Machine-learning estimates, not calculations

| Crystal | Symmetry | System | Theory | Remark | Donor level (0/+) below E_c [eV] |
|---|---|---|---|---|---|
| monoclinic HfO2 | P2_1/c | copper dopant on a hafnium site complexed with a magnesium dopant on a hafnium site | estimated HSE06 | shallow levels aren't counted | 5.2 |